{"formula": "Hg0.625Zn0.375S0.8125Te0.1875/ZnCdS (Zn fraction 0.0625) heterostructure, coherently strained to (001)-oriented Ge", "xc": "ML-HSE06 with spin–orbit coupling", "remark": "this method failed a lab check", "CBO (Zn0.0625Cd0.9375S − Hg0.625Zn0.375S0.8125Te0.1875) [eV]": 0.49}
{"formula": "GaAsSb (Sb fraction 0.125)/In0.4375Ga0.5625As0.9375P0.0625 heterostructure, coherently strained to (001)-oriented Hg0.375Zn0.625Se", "xc": "ML-HSE06 with spin–orbit coupling", "remark": "this method failed a lab check", "CBO (In0.4375Ga0.5625As0.9375P0.0625 − GaAs0.875Sb0.125) [eV]": -0.18}
{"formula": "InAlSb (In fraction 0.1875)/In0.0625Al0.9375As0.125Sb0.875 heterostructure, coherently strained to (001)-oriented GaSb", "xc": "ML-HSE06 with spin–orbit coupling", "remark": "this method failed a lab check", "CBO (In0.0625Al0.9375As0.125Sb0.875 − In0.1875Al0.8125Sb) [eV]": -0.01}
{"formula": "In0.25Al0.75P/Al0.5Ga0.5As0.5P0.5 on GaAs(001)", "xc": "ML-HSE06 with spin–orbit coupling", "remark": "this method failed a lab check", "CBO (Al0.5Ga0.5As0.5P0.5 − In0.25Al0.75P) [eV]": 0.20}
{"formula": "In0.6875Al0.3125P/Al0.5Ga0.5As0.625Sb0.375 on InP(001)", "xc": "ML-HSE06 with spin–orbit coupling", "remark": "this method failed a lab check", "CBO (Al0.5Ga0.5As0.625Sb0.375 − In0.6875Al0.3125P) [eV]": 0.18}
{"formula": "GaAs/AlGaAs (Al fraction 0.75) heterostructure, coherently strained to (001)-oriented In0.125Al0.875As", "xc": "ML-HSE06 with spin–orbit coupling", "remark": "this method failed a lab check", "CBO (Al0.75Ga0.25As − GaAs) [eV]": 0.31}
{"formula": "GaAs/InGaP (In fraction 0.375) heterostructure, coherently strained to (001)-oriented InP", "xc": "ML-HSE06 with spin–orbit coupling", "remark": "this method failed a lab check", "CBO (In0.375Ga0.625P − GaAs) [eV]": 0.30}
{"formula": "In0.125Al0.875As0.625P0.375/Zn0.5625Mg0.4375S0.125Se0.6875Te0.1875 heterostructure, coherently strained to (001)-oriented GaAs", "xc": "ML-HSE06 with spin–orbit coupling", "remark": "this method failed a lab check", "CBO (Zn0.5625Mg0.4375S0.125Se0.6875Te0.1875 − In0.125Al0.875As0.625P0.375) [eV]": 0.07}
{"formula": "SiGe (Ge fraction 0.40625)/ZnMgSe (Zn fraction 0.625) heterostructure, coherently strained to (001)-oriented GaSb", "xc": "ML-HSE06 with spin–orbit coupling", "remark": "this method failed a lab check", "CBO (Zn0.625Mg0.375Se − Si0.59375Ge0.40625) [eV]": 0.72}
{"formula": "ZnCdSe (Zn fraction 0.3125)/Al0.5Ga0.5As0.5625Sb0.4375 heterostructure, coherently strained to (001)-oriented GaSb", "xc": "ML-HSE06 with spin–orbit coupling", "remark": "this method failed a lab check", "CBO (Al0.5Ga0.5As0.5625Sb0.4375 − Zn0.3125Cd0.6875Se) [eV]": 0.61}
{"formula": "AlSb/In0.375Ga0.625As0.375Sb0.625 heterostructure, coherently strained to (001)-oriented InAs0.75P0.25", "xc": "ML-HSE06 with spin–orbit coupling", "remark": "this method failed a lab check", "CBO (In0.375Ga0.625As0.375Sb0.625 − AlSb) [eV]": -0.77}
{"formula": "ZnCdSe (Zn fraction 0.6875)/In0.125Al0.875As0.4375Sb0.5625 heterostructure, coherently strained to (001)-oriented InP", "xc": "ML-HSE06 with spin–orbit coupling", "remark": "this method failed a lab check", "CBO (In0.125Al0.875As0.4375Sb0.5625 − Zn0.6875Cd0.3125Se) [eV]": 0.70}
{"formula": "CdZnO (Cd fraction 0.125)/AlGaN (Al fraction 0.0625) heterostructure, coherently strained to (0001)-oriented GaN", "xc": "ML-HSE06 with spin–orbit coupling", "remark": "this method failed a lab check", "CBO (Al0.0625Ga0.9375N − Cd0.125Zn0.875O) [eV]": 0.75}
{"formula": "GaAs/GaAs0.875P0.125 on In0.125Ga0.875As(001)", "xc": "ML-HSE06 with spin–orbit coupling", "remark": "this method failed a lab check", "CBO (GaAs0.875P0.125 − GaAs) [eV]": 0.06}
{"formula": "In0.375Ga0.625As0.75P0.25/MgSSe (Se fraction 0.75) heterostructure, coherently strained to (110)-oriented AlAs", "xc": "ML-HSE06 with spin–orbit coupling", "remark": "this method failed a lab check", "CBO (MgS0.25Se0.75 − In0.375Ga0.625As0.75P0.25) [eV]": 0.58}
{"formula": "In0.75Ga0.25As/Al0.875Ga0.125Sb on GaSb(001)", "xc": "ML-HSE06 with spin–orbit coupling", "remark": "this method failed a lab check", "CBO (Al0.875Ga0.125Sb − In0.75Ga0.25As) [eV]": 1.38}
{"formula": "In0.3125Ga0.6875As0.75Sb0.25/InAsP (P fraction 0.5) heterostructure, coherently strained to (110)-oriented InAs", "xc": "ML-HSE06 with spin–orbit coupling", "remark": "this method failed a lab check", "CBO (InAs0.5P0.5 − In0.3125Ga0.6875As0.75Sb0.25) [eV]": 0.10}
{"formula": "In0.25Ga0.75As0.6875Sb0.3125/AlSb heterostructure, coherently strained to (001)-oriented InAs", "xc": "ML-HSE06 with spin–orbit coupling", "remark": "this method failed a lab check", "CBO (AlSb − In0.25Ga0.75As0.6875Sb0.3125) [eV]": 1.07}
{"formula": "CdS0.9375Se0.0625/Zn0.5Mg0.5Se on Zn0.5Cd0.5Se(001)", "xc": "ML-HSE06 with spin–orbit coupling", "remark": "this method failed a lab check", "CBO (Zn0.5Mg0.5Se − CdS0.9375Se0.0625) [eV]": 0.90}
{"formula": "In0.8125Ga0.1875As0.8125P0.1875/Hg0.375Cd0.625S0.375Se0.625 on InAs(001)", "xc": "ML-HSE06 with spin–orbit coupling", "remark": "this method failed a lab check", "CBO (Hg0.375Cd0.625S0.375Se0.625 − In0.8125Ga0.1875As0.8125P0.1875) [eV]": -0.14}
{"formula": "InGaP (In fraction 0.5625)/InP heterostructure, coherently strained to (110)-oriented GaAs0.625Sb0.375", "xc": "ML-HSE06 with spin–orbit coupling", "remark": "this method failed a lab check", "CBO (InP − In0.5625Ga0.4375P) [eV]": -0.01}
{"formula": "In0.375Al0.375Ga0.25As0.8125P0.1875/AlAs0.25P0.75 on InP(001)", "xc": "ML-HSE06 with spin–orbit coupling", "remark": "this method failed a lab check", "CBO (AlAs0.25P0.75 − In0.375Al0.375Ga0.25As0.8125P0.1875) [eV]": -0.15}
{"formula": "Al0.375Ga0.625As/In0.3125Ga0.6875As0.3125P0.6875 on GaAs(001)", "xc": "ML-HSE06 with spin–orbit coupling", "remark": "this method failed a lab check", "CBO (In0.3125Ga0.6875As0.3125P0.6875 − Al0.375Ga0.625As) [eV]": -0.22}
{"formula": "InPSb (Sb fraction 0.875)/InSb heterostructure, coherently strained to (001)-oriented InAs0.125Sb0.875", "xc": "ML-HSE06 with spin–orbit coupling", "remark": "this method failed a lab check", "CBO (InSb − InP0.125Sb0.875) [eV]": 0.13}